Estimates, from a fitted model

compound | ML-estimated band gap [eV]
GeO0.2Se0.8 | 1.32
Hg3AsSe4Cl | 2.15
Li0.8Cu0.2I | 4.58
Ba4Sb2.82Bi0.18S8Cl | 1.97
ZrK2TeO6 | 3.66
tetragonal EuCeI2O8 (I41/amd) | 2.92
CsLi(NO3)2 | 4.29
Pd3Rb2S4 | 1.66
RbClO2F2 | 6.83
Li2SnAl2Se6 | 2.48
MoS1.46Se0.54 | 1.80
Mn0.42Co0.58AsSe | 0.55
Ba0.1Be0.9Se | 3.63
Ba2Sb0.23As1.77S5 | 2.07
Os0.7Ru0.3S1.9 | 1.72
Rb2VAg0.85Au0.15S4 | 1.76